ML-r²SCAN+rVV10 with HSE06 band edges gives Pmmn CuTe(001) on Fm-3m ZrO2(111) (remark: this method failed a lab check) a Φ_Bn of 2.0 eV.